Surrogate-model predictions

Q: What does ML-r2SCAN+rVV10 give for I4/m Ta4N5(001) on Pm-3m LiTl(100)?
A: The work of separation is 1.77 J/m².

Q: What does ML-r2SCAN+rVV10 give for R-3m LiRhO2(0001) on F-43m GaN(111)A?
A: The work of separation is 2.54 J/m².

Q: What does ML-r2SCAN+rVV10 give for an Os(10-10)/TaO2(110) stack?
A: The work of separation is 2.54 J/m².

Q: What does ML-r2SCAN+rVV10 give for a BaO(100)/SrSb2O6(10-12) stack?
A: The work of separation is 1.15 J/m².

Q: What does ML-r2SCAN+rVV10 give for Fd-3m LaRu2(100) on Im-3m Cs(100)?
A: The work of separation is 0.95 J/m².

Task: estimate the ML-r2SCAN+rVV10 result for a Nb4AlC3(0001)/MgSiAs2(110) stack (remark: this method failed a lab check: work of separation).
Answer: work of separation 2.77 J/m²

Q: What does ML-r2SCAN+rVV10 give for a TaB2(10-12)/ZrS3(001) stack (remark: this method failed a lab check: work of separation)?
A: The work of separation is 2.1 J/m².

Q: What does ML-r2SCAN+rVV10 give for Fm-3m Rh(110) on Fd-3m Ge(110) (remark: this method failed a lab check: work of separation)?
A: The work of separation is 3.97 J/m².

Task: estimate the ML-r2SCAN+rVV10 result for a Ni3C(10-14)/KH(110) stack (remark: this method failed a lab check: work of separation).
Answer: work of separation 1.45 J/m²

Q: What does ML-r2SCAN+rVV10 give for Al3Sc(111) on top of N-terminated tungsten carbide-structured TaN(0001) (remark: this method has passed no lab check, and failed one on pairs that react)?
A: The work of separation is 4.92 J/m².

Task: estimate the ML-r2SCAN+rVV10 result for a Gd3BiO3(100)/Si3Ge(110) [diamond structure (100)] stack.
Answer: work of separation 1.4 J/m²

Q: What does ML-r2SCAN+rVV10 give for a W5Si3(100)/TaAs(103) stack?
A: The work of separation is 2.31 J/m².